Estimated by a model fitted to DFT

When Be on Si's site next to Ru on C's site in 4H-SiC in P63mc is calculated with surrogate HSE06, the binding energy E<sub>b</sub> ((Be<sub>Si</sub>-Ru<sub>C</sub>) (q = +2) from Be<sub>Si</sub> (q = -1) + Ru<sub>C</sub> (q = +3), positive if bound) is 4.12 eV.
When the I-F pair (I<sub>O</sub>–F<sub>O</sub>) in rhombohedral perovskite lanthanum aluminate is calculated with ML-estimated HSE06, the binding energy E<sub>b</sub> ((F<sub>O</sub>-I<sub>O</sub>) (q = +2) from F<sub>O</sub> (q = +1) + I<sub>O</sub> (q = +1), positive if bound) is 0.14 eV.
When vanadium migration by the interstitial mechanism in ZnS in F-43m (zinc-blende, charge +1) is calculated with ML-r²SCAN, the migration barrier is 1.05 eV.
When C on O's site next to F on O's site in wurtzite ZnO in P63mc is calculated with ML-HSE06, the binding energy E<sub>b</sub> (Fermi level at the valence band maximum, positive if bound) is -1.47 eV.